Values estimated by a neural network for known or invented materials.

## defect chalcopyrite ZnIn2Se4(001) covered by orthorhombic PbCl2(001)
ML-r²SCAN+rVV10 results
remark: this method failed a lab check
work of separation: 0.55 J/m²

## tetragonal BaTiO3(210) covered by tetragonal CaMoO4(001)
ML-r²SCAN+rVV10 results
remark: this method failed a lab check
work of separation: 1.23 J/m²

## tetragonal GeO2(100) covered by orthorhombic ScAlN2(100) [wurtzite (11-20)]
ML-r²SCAN+rVV10 results
remark: this method failed a lab check
work of separation: 1.96 J/m²

## Pm-3m YPd3(111) on P-3m1 ZrSe2(0001)
ML-r²SCAN+rVV10 results
remark: this method failed a lab check
work of separation: 1.30 J/m²

## I41md NbAs(001) on Fd-3m C(111), fit 3
ML-r²SCAN+rVV10 results
remark: this method failed a lab check
work of separation: 5.81 J/m²

## skutterudite IrSb3(110) covered by cubic Pd16S7(110)
ML-r²SCAN+rVV10 results
remark: this method failed a lab check
work of separation: 2.41 J/m²

## cubic ScN(100) covered by tetragonal Ba2ZrO4(001)
ML-r²SCAN+rVV10 results
remark: this method failed a lab check
work of separation: 0.74 J/m²

## tetragonal PtS(101) covered by NaCl-type LiI(100)
ML-r²SCAN+rVV10 results
remark: this method failed a lab check
work of separation: 0.63 J/m²